Values estimated by a neural network for materials that may not exist (not first-principles results)

| Compound | Space group | System | Theory | Remark | Result |
|---|---|---|---|---|---|
| TaAl2N3 | P3121 | - | ML-DFT (r2SCAN) | - | formation energy -1.35 eV/atom |
| Tm3Fe2Ti9 | Immm | neutral missing Tm atom (v_Tm), Tm-rich regime | ML-DFT (r2SCAN) | - | formation energy 2.81 eV |
| ZrPt3 on AlSb(110) | - | - | ML-DFT (r2SCAN) | - | interface energy 0.32 J/m² |
| TiN(100)/1L-ZrSe3 | - | - | ML-r2SCAN+rVV10 with HSE06 band edges | this method failed a lab check | electron barrier 0.34 eV |
| melt-quenched amorphous Y32.8La7.2O60 | - | - | ML-r2SCAN+rVV10 | a learned potential made the glass | formation energy -3.76 eV/atom |
| TlSr2SbO6 | P2_1/c | - | ML-HSE06, on the structure from r2SCAN | - | electronic permittivity 4.21 |
| Ba3La2Ti3O13 | P1 | - | ML-DFT (r2SCAN) | - | bulk modulus 120 GPa |
| melt-quenched amorphous Si25.4Al8.3Y5.9O36.8N23.5 | - | - | ML-r2SCAN+rVV10 | a learned potential made the glass | density 3.26 g/cm³ |
| In0.5625Ga0.4375As0.875P0.125/GaP on InP(001) | - | - | ML-HSE06 + SOC | this method failed a lab check | electron barrier from the first layer into the second 0.29 eV |
| In5ZnN4 | I4/m | (001) slab | ML-r2SCAN+rVV10 | - | surface energy 0.66 J/m2 |
| P-42_1m BaTe3(101)/R-3c Ga2O3(0001) junction | - | - | ML-r2SCAN+rVV10 with HSE06 band edges | - | valence offset (film less substrate) 2.35 eV |
| amorphous Ge21Sb8S71 | - | - | ML-r2SCAN+D3 | a learned potential made the glass | formation energy -0.20 eV/atom |
| PtSi on amorphous HfO2 | - | - | ML-DFT (r2SCAN) | a learned potential made the glass | unrelaxed work of separation 1.87 J/m² |
| MnIr2Te6 | C2/m | - | ML-DFT (r2SCAN) | - | estimated band gap 0.00 eV |
| C6H8N2 | P2_1/c | (210) slab | ML-r2SCAN+rVV10 | - | ionization energy 5.45 eV |
| ScPt2In5 | Immm | - | ML-DFT (r2SCAN) | - | bulk modulus 91 GPa |
| Al8Ga2Bi | C2/m | - | ML-DFT (r2SCAN) | - | shear modulus 18.0 GPa |
| diamond(110)–Ni3Sn4 interface | - | - | ML-r2SCAN with HSE06 band edges | this method failed a lab check | electron barrier 4.22 eV |
| CdTe/InAs heterostructure, strained to MgSe0.1875Te0.8125 (110) | - | - | ML-HSE06 + SOC | this method failed a lab check | electron barrier from the first layer into the second -1.31 eV |
| Ge0.625Si0.375/Si0.34375Ge0.625Sn0.03125 heterostructure, strained to Si0.75Ge0.25 (001) | - | - | ML-HSE06 + SOC | this method failed a lab check | electron barrier from the first layer into the second -0.01 eV |
| TaN(110)/1L-WSe2 | - | - | ML-r2SCAN+rVV10 | - | unrelaxed work of separation 1.20 J/m² |
| Ba2MgZn3In4 | P-4m2 | - | ML-DFT (r2SCAN) | - | formation energy -0.40 eV/atom |
| AlGaSb2(001)–ZrZn2 interface | - | - | ML-DFT (r2SCAN) | - | interface energy 0.47 J/m² |
| As(0001)/1L-BiOBr | - | - | ML-r2SCAN+rVV10 | - | unrelaxed work of separation 0.24 J/m² |
| YMg4Rh15 | P4/mmm | - | ML-DFT (r2SCAN) | - | plasma frequency 4.64 eV |
| Au48HgS23 | Amm2 | (001) slab | ML-DFT (r2SCAN) | - | surface energy 0.38 J/m2 |
| β-Ga2O3/β-Ga0.75Al1.25O3 heterostructure, strained to β-Al1.25Ga0.75O3 (−201) | - | - | an ML model of a dielectric-dependent hybrid + SOC | this method failed a lab check | hole barrier from the first layer into the second 0.32 eV |
| Rb2Te3Ir3I4 | P31m | - | ML-r2SCAN+rVV10 | - | formation energy -0.56 eV/atom |
| Ga3AlP4 | P-43m | substitutional Mg on the Al site (Mg_Al) | an ML model of the study of a defect (r2SCAN, against HSE06's band edges) | further charges may be stable | defect's formation energy in mid-gap, under the growth that favours it 0.53 eV |
| melt-quenched amorphous Y17.8In8.9Hf6.6Al5.4O61.3 | - | - | ML-r2SCAN+rVV10 | a learned potential made the glass | formation energy -3.29 eV/atom |
| KAu(SO4)2 | P2_1 | - | ML-DFT (r2SCAN) | - | hole mass 9.6 m_e |
| Zn2Mo3O8 | P6_3mc | - | ML-DFT (r2SCAN) | - | static dielectric constant 13.8 |